A dilute Sc solute in In in I4/mmm was studied in ML-r²SCAN, where its ΔH_sol (elemental solute reference) equals -0.90 eV. A substitutional Mg impurity at the Al site in GaAlP2 in No. 160 was studied in ML-HSE (remark: further charges may be stable), where its (0/−) level relative to the valence band maximum equals 0.05 eV. Within an ML model of a dielectric-dependent hybrid with spin–orbit coupling, the interface of KTaxNb1−xO3 (x = 0.5) with AgNbO3, coherently strained to (001)-oriented K0.5Na0.5TaO3 (remark: this method failed a lab check) is found to have a conduction band offset (AgNbO3 relative to KTa0.5Nb0.5O3) of -0.25 eV. Pt3Sn(111) on BaF2(111) (fluorite structure) was studied in ML-r2SCAN+rVV10 with HSE06 band edges, where its φBn equals 4.02 eV. Within ML-r2SCAN+rVV10, Te-Ag glass (40 at.% Ag, balance Te) (remark: a learned potential made the glass) is found to have an energy of formation ΔEf of 0.02 eV/atom. Within ML-r2SCAN+rVV10, bilayer V2As2O7F2 (remark: this method failed a lab check) is found to have a separation work of 0.486 J/m2. mercury(II) bromide in No. 122 was studied in ML-r2SCAN+rVV10, where its effective mass of holes equals 1.61 m_0. NaGeB6 in Imma was studied in ML-GW (G0W0 from r2SCAN), where its estimated VBM–CBM gap equals 3.16 eV. amorphous Si51Al49 oxynitride with 45% N was studied in ML-r2SCAN+rVV10 (remark: a learned potential made the glass), where its Young's modulus equals 176 GPa. Within ML-r²SCAN, SrAu2Ga in No. 62 is found to have a B0 of 69 GPa. Within ML-r2SCAN+rVV10 with HSE06 band edges, the hexagonal NbAu2(10-10)/cubic Cs2GeF6(111) interface (remark: this method failed a lab check) is found to have a φBn of 0.95 eV. Within ML-RPBE, the (001) surface of CoNiAs in P4/nmm is found to have an E_ads of CO (RPBE) of -1.14 eV.